Estimated by a model fitted to DFT

tetragonal TiGa3(112)/scheelite CaWO4(001) interface; estimated r2SCAN+rVV10 (remark: this method failed a lab check: work of separation); work of separation: 0.96 J/m²
P4/mmm BaNb4O6(100) on P21/c NdSe2(100); estimated r2SCAN+rVV10 (remark: this method failed a lab check: work of separation); work of separation: 1.9 J/m²
tetragonal TaP(101)/hexagonal Mo2GaC(10-10) interface; estimated r2SCAN+rVV10; work of separation: 2.54 J/m²
rhombohedral SrSn2As2(0001)/rhombohedral KNdS2(0001) interface; estimated r2SCAN+rVV10 (remark: this method failed a lab check: work of separation); work of separation: 0.33 J/m²
Pm-3m PdCu3(100) on Cmmm Ta5B6(010); estimated r2SCAN+rVV10; work of separation: 5.05 J/m²
hexagonal Be(0001)/orthorhombic NiSi(011) interface; estimated r2SCAN+rVV10; work of separation: 2.6 J/m²
cubic RhSi(110)/orthorhombic KAs(001) interface; estimated r2SCAN+rVV10 (remark: this method failed a lab check: work of separation); work of separation: 0.82 J/m²
P63/mcm Y5Si3(10-10) on Pnma IrSi(101); estimated r2SCAN+rVV10; work of separation: 3.43 J/m²
Im-3m W(100) on Cmcm InBr(010); estimated r2SCAN+rVV10 (remark: this method failed a lab check: work of separation); work of separation: 1.56 J/m²
orthorhombic Co2Si(100)/orthorhombic ScSi(010) interface; estimated r2SCAN+rVV10; work of separation: 4.16 J/m²
tetragonal NbTe4(110)/1T'-MoTe2(001) interface; estimated r2SCAN+rVV10; work of separation: 0.24 J/m²
Pm-3n Mo3Si(110) on P3221 SiO2(01-11); estimated r2SCAN+rVV10 (remark: this method failed a lab check: work of separation); work of separation: 2.62 J/m²
fcc Cu(100)/chalcopyrite CuBS2(101) interface; estimated r2SCAN+rVV10 (remark: this method failed a lab check: work of separation); work of separation: 1.87 J/m²
Cmcm HfGe2(001) on Pnma HfSi(110); estimated r2SCAN+rVV10; work of separation: 2.28 J/m²
interface between Pb(111) and C(111) (diamond type); estimated r2SCAN+rVV10 (remark: this method failed its lab check); work of separation: 0.6 J/m²
hexagonal Ru(10-10)/orthorhombic Pt2Ge3(100) interface; estimated r2SCAN+rVV10; work of separation: 3.93 J/m²
413 MAX phase AlTi4N3(0001)/cubic Li3Sb(111) interface; estimated r2SCAN+rVV10 (remark: this method failed a lab check: work of separation); work of separation: 1.56 J/m²
I4/mcm Hf2Ge(112) on P63/mmc V2AlC(0001); estimated r2SCAN+rVV10; work of separation: 4.12 J/m²
P-3m1 SiTe2(0001) on Pm-3m PrHg(110); estimated r2SCAN+rVV10; work of separation: 1.71 J/m²
Pu2C3-type Y2C3(100)/tetragonal Ba2SnO4(001) interface; estimated r2SCAN+rVV10 (remark: this method failed a lab check: work of separation); work of separation: 1.08 J/m²
cubic Mo3Ge(100)/monoclinic Bi2O3(10-1) interface; estimated r2SCAN+rVV10 (remark: this method failed a lab check: work of separation); work of separation: 1.36 J/m²
Cmcm TiSi2(021) on Pm-3m LaPb3(110); estimated r2SCAN+rVV10; work of separation: 1.68 J/m²
hexagonal Ti5Si3(10-10)/cubic LaS(100) interface; estimated r2SCAN+rVV10; work of separation: 2.29 J/m²
interface between Ir(111) and trigonal boria-structured B2O3(01−11); estimated r2SCAN+rVV10 (remark: this method failed a lab check: a work of adhesion's change between two substrates); work of separation: 0.48 J/m²
palmierite-type Sr3V2O8(01-12)/tetragonal BiOF(001) interface; estimated r2SCAN+rVV10; work of separation: 0.61 J/m²
Pnma SrNbO3(010) on Pnma SrSnO3(010); estimated r2SCAN+rVV10 (remark: this method failed a lab check: work of separation); work of separation: 3.28 J/m²
Fm-3m Pt(100) on Cmcm YGe(010); estimated r2SCAN+rVV10; work of separation: 4.09 J/m²
fcc Al(100)/cubic LuMg(111) interface; estimated r2SCAN+rVV10; work of separation: 2.15 J/m²
I4/mmm VNi3(112) on R-3m RbPrSe2(0001); estimated r2SCAN+rVV10 (remark: this method failed a lab check: work of separation); work of separation: 0.55 J/m²
tetragonal NbAs(101)/cubic RbHgF3(100) interface; estimated r2SCAN+rVV10 (remark: this method failed a lab check: work of separation); work of separation: 2.55 J/m²
orthorhombic NiGe(101)/phase III KNO3(11-20) interface; estimated r2SCAN+rVV10 (remark: this method failed a lab check: work of separation); work of separation: 0.68 J/m²
P42/mnm GeO2(100) on I-42d MgGeAs2(110); estimated r2SCAN+rVV10; work of separation: 0.68 J/m²